ML estimates for materials that may not exist

formula  symmetry  system  functional  remark  result
Zr5Ga4  I4/m  -  ML-r2SCAN+rVV10  -  estimated band gap 0.0 eV
a-As31S60Se9  -  -  ML-r2SCAN+D3  a learned potential made the glass  formation energy 0.0 eV/atom
Ba3Sn2  P43212  (101) surface, from the bulk band edges  ML-r2SCAN meta-GGA  -  ionization potential 2.7 eV
InP–Al0.125Ga0.875As0.75Sb0.25 heterointerface, strained to AlAs0.8125Sb0.1875 (001)  -  -  ML-HSE06 with spin–orbit coupling  this method failed a lab check  electron barrier from the first layer into the second 0.2 eV
Li2FeWO4(110) surface  Pmn21  -  ML-r2SCAN meta-GGA  -  surface energy 0.7 J/m²
FeCoCuNiGe2(101) surface  I-4  -  ML-r2SCAN meta-GGA  -  surface energy 1.5 J/m²
Ca2Gd6CP6  Fm-3m  (100) surface  ML-r2SCAN meta-GGA  -  work function 3.8 eV
Ni3B/GaN (0001) Schottky junction  -  -  ML-r2SCAN meta-GGA  -  interface energy 1.9 J/m²